Approximate values from a learned model for known or invented materials (not calculations):

Calculations on LiFe(SbO4)(OH) (Cmm2) with ML-HSE06 hybrid DFT yield a predicted energy band gap of 3.50 eV.
Calculations on the ZnSe/InAs interface, (001) orientation, at the in-plane lattice constant of Al0.9375Ga0.0625Sb with ML-HSE06+SOC (remark: this method failed a lab check) yield a CBM of InAs relative to ZnSe of -0.64 eV.
Calculations on the Pd2B/4H-SiC(000-1) contact with ML-r2SCAN with HSE06 band edges (remark: this method failed a lab check) yield an electron barrier height of 1.09 eV.
With ML-r2SCAN+U, we obtain for the monoclinic Mg3Ti4Ge3Ru2S3O30(20-1) surface (#14) an IP of 6.45 eV.
With ML-r2SCAN+rVV10, we obtain for Mo(110) on ZnF2(100) (rutile structure) (remark: this method failed a lab check) a work of separation of 1.60 J m-2.
With ML-r2SCAN+rVV10, we obtain for the orthorhombic Sc2SbNi(001) surface (#59) a WF of 3.61 eV.
With ML-HSE06+SOC, we obtain for the InGaSb (In content 43.75%)/InAlAs (In content 62.5%) interface, (110) orientation, at the in-plane lattice constant of InP (remark: this method failed a lab check) a VBM of In0.4375Ga0.5625Sb relative to In0.625Al0.375As of 1.24 eV.
With ML-HSE06 hybrid DFT, we obtain for orthorhombic Ag2Sc2INCl6 (#35) a predicted energy band gap of 2.44 eV.
With ML-DD-RSH-CAM, we obtain for Se on Zn's site in ZnP2Se6 (C2/c) (remark: further charges may be stable) an acceptor ionization energy (0/-) of 1.68 eV.
With ML-r2SCAN+rVV10, we obtain for the Ta3Al2C(100) [P4132]/CuSbS2(001) [Pnma] interface (remark: this method failed a lab check) a work of separation of 2.66 J m-2.
With ML-r2SCAN+rVV10, we obtain for NBiSe (Pnma) a bulk elastic modulus of 25.1 GPa.
Calculations on rhombohedral Ca-Rh-Au compound Ca4RhAu3 (#166) with ML-r2SCAN meta-GGA yield a ħω_p of 5.21 eV.